Surrogate-model predictions

diamond cubic Si [Fd-3m], As on Si's site next to Pd on Si's site; surrogate DFT-HSE06; binding energy E_b for (As_Si–Pd_Si)× formed from As_Si• + Pd_Si′ (> 0 is attractive): 0.77 eV
zinc-blende AlAs [F-43m], Zn on Al's site next to interstitial H; ML-estimated DFT-HSE06; binding energy E_b for E_F at the CBM (> 0 is attractive): -0.46 eV
α-Al2O3 [R-3c], S on O's site next to interstitial Cr; surrogate DFT-HSE06; binding energy E_b for E_F at midgap (> 0 is attractive): 0.38 eV
GaN, Se–Ga defect pair (Se_N–Ga_i); ML-estimated DFT-HSE06; binding energy E_b for neutral defects (> 0 is attractive): -0.15 eV
α-quartz SiO2 [P3_221, no. 154], Be–Cr defect pair (Be_i–Cr_i); ML-predicted DFT-HSE06; binding energy E_b for (Be_i–Cr_i)× formed from Be_i× + Cr_i× (> 0 is attractive): 0.89 eV
4H-SiC, F–F defect pair (F_C–F_C); estimated DFT-HSE06; binding energy E_b for (F_C–F_C)•• formed from F_C• + F_C• (> 0 is attractive): 0.93 eV
monoclinic HfO2 [P2_1/c, no. 14], Mn–O defect pair (Mn_Hf–O_Hf); ML-DFT-HSE06; binding energy E_b for (Mn_Hf–O_Hf)′′′′ formed from Mn_Hf′′ + O_Hf′′ (> 0 is attractive): -0.07 eV
Ge, Be–Si defect pair (Be_Ge–Si_Ge); ML-DFT-HSE06; binding energy E_b for (Be_Ge–Si_Ge)′′ formed from Be_Ge′′ + Si_Ge× (> 0 is attractive): -0.11 eV